Neural-network predictions (not calculations):

* tetragonal HgAg2SiS4 in P4/nmm, no. 129: ML-r2SCAN frequency of the highest phonon mode 543 cm-1
* tetragonal Mg-Rh compound MgRh4 in I4/m, no. 87: ML-r2SCAN bulk modulus −V(∂P/∂V) 213 GPa
* orthorhombic Ni3Sr3GeP2 in Cmc2_1, no. 36: ML-r2SCAN atomic volume 20 A^3/atom
* orthorhombic Gd-Au-Cu compound GdAuCu2 in Cmcm, no. 63, neutral point defect V_Au: ML-PBEsol vacancy-induced change in total magnetic moment 0.03 Bohr magnetons
* cubic perovskite PaRbO3: ML-r2SCAN with spin–orbit coupling energy separation of the spin-split conduction bands 0 meV
* orthorhombic lanthanum magnesium vanadium oxide La4MgV2O12 in Cmc2_1, no. 36: ML-r2SCAN+U shifted to the HSE06 gap birefringence in the long-wavelength limit 0.04
* trigonal strontium lead palladium telluride SrPbPd2Te5 in P3m1, no. 156: ML-r2SCAN D(E_F) 0.40 per eV per atom
* triclinic YInZnTeS3 in P1, no. 1: ML-r2SCAN+rVV10 and r2SCAN largest thin-film piezoelectric coefficient e_31,f 0.35 C/m²
* trigonal Co7Hf27SiC3 in P-3m1, no. 164: ML-r2SCAN largest local moment 1.0 Bohr magnetons
* monoclinic lithium lead ruthenium oxide Li5Pb2Ru5O12 in C2, no. 5: ML-r2SCAN+U saturation magnetisation μ_0M_s 0.01 T
* Pnma Ni3B(001) on Fm-3m CaO(100): ML-r2SCAN+rVV10 d_min (film–substrate) 1.9 Å
* orthorhombic zinc iron gallium selenide ZnFeGa4Se8 in Pmn2_1, no. 31: ML-r2SCAN+rVV10 and PBEsol+U maximum piezoelectric strain constant in shear 2.8 pC/N
* orthorhombic magnesium calcium oxide Mg5Ca19O24 in Pmm2, no. 25: ML-HSE06 net magnetic moment μ 0.00 μB per atom
* Hf4Si12NiPt3 in I41/amd: ML-r2SCAN first (lowest) plasmon energy 20 eV
* monoclinic Cs4SiAs2O9 in Cc, no. 9: ML-r2SCAN strongest IR peak position 918 cm-1
* rhombohedral Sr-Zn-Ga compound Sr2Zn15Ga2 in R-3m, no. 166: ML-r2SCAN speed of sound (longitudinal) 4.6 km s⁻¹